# ML estimates for materials that may not exist

BaZrO3/Sr0.5Pb0.5Zr0.75Sn0.25O3 on BaSnO3(001) | an ML model of a dielectric-dependent hybrid + SOC (remark: this method failed a lab check) | conduction band step from BaZrO$_3$ to Sr$_{0.5}$Pb$_{0.5}$Zr$_{0.75}$Sn$_{0.25}$O$_3$ 0.3 eV
Sr$_2$CuGeTe$_4$(001) slab (No. 10) | ML-r²SCAN+rVV10 | specific surface energy 0.4 J m-2
GaHS (C2/m) | ML-HSE06 | estimated VBM–CBM gap 3.7 eV
TiRu5Al4 (P4/mmm) | ML-r2SCAN | bulk modulus 225 GPa
Fm-3m K2O(111) on Fm-3m K2Te(110) | ML-r²SCAN+rVV10 (remark: this method failed a lab check) | ideal work of separation (W$_{sep}$) 0.3 J m-2
P41212 SiO2(001) on R-3m KNdS2(10-14) | ML-r²SCAN+rVV10 with HSE06 band edges (remark: 4f levels left out) | valence band step from KNdS$_2$ to SiO$_2$ -2.8 eV
Pm-3m LaB$_6$ (111)/Fddd Sc$_2$S$_3$ (001) Schottky contact | ML-r²SCAN+rVV10 with HSE06 band edges (remark: this method failed a lab check) | E$_c$ − E$_F$ at the interface 0.2 eV
Ba$_{0.48}$Si$_{0.32}$Ge$_{0.2}$O$_{1.143}$N$_{0.251}$ glass | ML-r²SCAN+rVV10 (remark: a learned potential made the glass) | Young's modulus E 57 GPa
W2B on Si(001), with segregated Y | ML-r²SCAN with HSE06 band edges (remark: this method failed a lab check) | E$_c$ − E$_F$ at the interface 0.3 eV
ordered Mo$_{0.75}$W$_{0.25}$N(11-20) slab (No. 187) | ML-r2SCAN | E$_{vac}$ − E$_F$ 4.6 eV
In$_{0.625}$Al$_{0.375}$P/In$_{0.4375}$Al$_{0.25}$Ga$_{0.3125}$P interface on a (001) GaAs substrate | ML-HSE06 + SOC (remark: this method failed a lab check) | conduction band step from In$_{0.625}$Al$_{0.375}$P to In$_{0.4375}$Al$_{0.25}$Ga$_{0.3125}$P 0.0 eV
Zr4Pt7Ga6 (Im-3m) | ML-r2SCAN | bulk modulus 180 GPa
P63/mmc Co(0001) on P6322 CaTa4O11(10-12) | ML-r²SCAN+rVV10 with HSE06 band edges (remark: this method failed a lab check) | E$_c$ − E$_F$ at the interface 1.5 eV
YS (No. 166), neutral S vacancy ($\mathrm{V_{S}}$), S-rich | ML-r2SCAN | defect formation energy 4.9 eV
ZnAl$_2$GeN$_4$ (No. 121), Rh-for-Zn substitution ($\mathrm{Rh_{Zn}}$) | ML-DD-RSH-CAM (remark: further charges may be stable) | (0/−1) thermodynamic transition level above the valence band edge 4.2 eV
Fr$_2$Pt(CN)$_4$(211) slab (No. 74) | ML-r2SCAN | E$_{vac}$ − E$_{VBM}$ 5.9 eV
Ca$_4$NiGe$_2$B$_2$O$_{12}$ (No. 2) | ML-r²SCAN+U | electron band mass 7 m₀
Ba4Bi2Te (R-3m), neutral Bi vacancy, Bi-rich | ML-r²SCAN+rVV10 | defect formation energy 3.3 eV
U$_2$Sb$_2$WO$_{12}$ (No. 136) | ML-r2SCAN | formation energy -2.5 eV atom⁻¹
1L GeS/AuAl$_2$ (111) interface | ML-r²SCAN+rVV10 | work of separation without relaxation 1.2 J m-2
BiScO$_3$/LaAl$_{0.25}$Sc$_{0.75}$O$_3$ interface on a (001) PbGeO$_3$ substrate | an ML model of a dielectric-dependent hybrid + SOC (remark: this method failed a lab check) | conduction band step from BiScO$_3$ to LaAl$_{0.25}$Sc$_{0.75}$O$_3$ 1.7 eV
GaN(110) slab (No. 223) | ML-r2SCAN | specific surface energy 1.2 J m-2
Ti$_4$AlCO$_2$ (No. 194) | ML-r2SCAN | estimated VBM–CBM gap 0.0 eV
HfTi2Te4Se2 (P3m1) | ML-r²SCAN+rVV10 | formation energy -1.0 eV atom⁻¹